Output of a DFT surrogate.

Task: estimate the ML-r2SCAN+rVV10 with HSE06 band edges result for a C15 NdMg₂(111)/scheelite-type CaZnF₄(112) stack (remark: this method failed a lab check; 4f levels left out).
Answer: n-type barrier height 0.83 eV

Q: What does ML-r2SCAN+rVV10 with HSE06 band edges give for an orthorhombic Ru₅Si₃(010)/orthorhombic LaInO₃(100) stack (remark: this method failed a lab check)?
A: The n-type barrier height is 1.20 eV.